Machine-learning estimates for materials that may not exist (not calculations).

KTa0.75Nb0.25O3/SrSnO3 on SrTiO3(001)
functional: an ML model of a dielectric-dependent hybrid with spin–orbit coupling
remark: this method failed a lab check
electron barrier from the first layer into the second: 0.73 eV

junction between KNbO3 and AgTaxSb1−xO3 (x = 0.25) on a (001) SrTiO3 substrate
functional: an ML model of a dielectric-dependent hybrid with spin–orbit coupling
remark: this method failed a lab check
electron barrier from the first layer into the second: -0.22 eV

junction between LaGaO3 and AgNbO3 on a (001) Ba0.5Pb0.5HfO3 substrate
functional: an ML model of a dielectric-dependent hybrid with spin–orbit coupling
remark: this method failed a lab check
electron barrier from the first layer into the second: -2.14 eV

junction between SrTiO3 and KTaxNb1−xO3 (x = 0.25) on a (001) KTaO3 substrate
functional: an ML model of a dielectric-dependent hybrid with spin–orbit coupling
remark: this method failed a lab check
electron barrier from the first layer into the second: -0.58 eV

β-Al0.25In0.25Ga1.5O3/β-Al1.25Ga0.75O3 on β-Ga2O3(−201)
functional: an ML model of a dielectric-dependent hybrid with spin–orbit coupling
remark: this method failed a lab check
electron barrier from the first layer into the second: 0.90 eV

junction between β-(InxGa1−x)2O3 (x = 0.125) and β-(AlxGa1−x)2O3 (x = 0.75) on a (001) β-Al0.5Ga1.5O3 substrate
functional: an ML model of a dielectric-dependent hybrid with spin–orbit coupling
remark: this method failed a lab check
electron barrier from the first layer into the second: 1.51 eV

junction between LaScO3 and SrZrxGe1−xO3 (x = 0.75) on a (001) Sr0.5Pb0.5ZrO3 substrate
functional: an ML model of a dielectric-dependent hybrid with spin–orbit coupling
remark: this method failed a lab check
electron barrier from the first layer into the second: -0.56 eV

junction between NaSbO3 and KxAg1−xNbO3 (x = 0.5) on a (001) LaAl0.5Ga0.5O3 substrate
functional: an ML model of a dielectric-dependent hybrid with spin–orbit coupling
remark: this method failed a lab check
electron barrier from the first layer into the second: 0.17 eV

PbSn0.5Ti0.5O3/SrSnO3 on NdGaO3(001)
functional: an ML model of a dielectric-dependent hybrid with spin–orbit coupling
remark: this method failed a lab check
electron barrier from the first layer into the second: 0.13 eV

junction between CaHfO3 and NaNbO3 on a (001) Ba0.5Pb0.5TiO3 substrate
functional: an ML model of a dielectric-dependent hybrid with spin–orbit coupling
remark: this method failed a lab check
electron barrier from the first layer into the second: -3.08 eV

junction between SrHfxGe1−xO3 (x = 0.75) and LaxBi1−xScO3 (x = 0.5) on a (001) PbTi0.5Ge0.5O3 substrate
functional: an ML model of a dielectric-dependent hybrid with spin–orbit coupling
remark: this method failed a lab check
electron barrier from the first layer into the second: -1.50 eV

PbTiO3/KNb0.75Sb0.25O3 on BaTiO3(001)
functional: an ML model of a dielectric-dependent hybrid with spin–orbit coupling
remark: this method failed a lab check
electron barrier from the first layer into the second: -0.42 eV